A fitted model's guesses for real and hypothetical materials (not calculations)

ML-r2SCAN predicts that a dilute Se impurity in Sn in No. 141 has a heat of solution from its element of -0.2 eV. ML-r2SCAN predicts that a dilute Ti solute in Pd in Fm-3m has a heat of solution from its element of -3.2 eV.